Values estimated by a neural network:

ML-r²SCAN+rVV10 with HSE06 band edges gives F-43m TiCoSb(100) on Fm-3m PbSe(110) a conduction offset (film less substrate) of 0.89 eV.

ML-r²SCAN+rVV10 predicts that Pnma strontium hydride (011) grown on P-3m1 tin disulfide (0001) has a shortest distance across of 2.77 Å.

ML-r2SCAN meta-GGA predicts that TbMg2 (P6/mmm) has a reflectance (633 nm) of 58.5 %.

ML-r²SCAN+rVV10 predicts that ScSiTe2S (Ima2) (300 K) has a frequency below which heat is carried (90%) of 89 cm-1.

ML-r2SCAN meta-GGA gives Y3Zn9Ga2 (Immm) an elastic constant (C66) of 61.2 GPa.

ML-r2SCAN meta-GGA predicts that HfScV2 (P4/mmm) has a mean interband ε2 from 800 to 2500 nm of 24.1.

ML-r²SCAN+U+rVV10 gives Cu2NbF6 (C2/c) a spin polarisation of current of 53 %.

ML-r2SCAN meta-GGA gives lanthanum dialuminide (LaAl2) (P6/mmm) a resistivity times mean free path of 18.3 ×10⁻¹⁶ Ω m².

ML-r2SCAN meta-GGA predicts that MgZnSnF6 (P312) has a largest clamped film e31f of 0.67 C/m².

ML-HSE06 hybrid DFT predicts that BaLa2Ti3O10 (Cmcm) has an estimated least direct gap with spin-orbit coupling of 3.73 eV.

ML-r²SCAN+rVV10 predicts that SrV2O2F8 (P-1) has a vibrational free energy (200 K) of 48.0 meV/atom.

ML-r²SCAN+rVV10 shifted to the HSE06 gap gives C12H12Dy2N2O16 (P-1) a birefringence at 589 nm of 0.199.

ML-r2SCAN meta-GGA predicts that Ti2V3Al3 (Pmmm) has a lead of parallel spins over the best other order of -96 meV per magnetic atom.

ML-r²SCAN+rVV10 shifted to the HSE06 gap gives K2Sb2AsXe2F19 (P1) a refractive index at long wavelengths of 1.497.

ML-r2SCAN meta-GGA predicts that SrMnAsF (P4/nmm) has an estimated gap slope with log volume of 1.20 eV.

ML-r²SCAN+SOC gives thallium(III) oxychloride (TlOCl) (Pmmn) a valence spin splitting of 0.00 meV.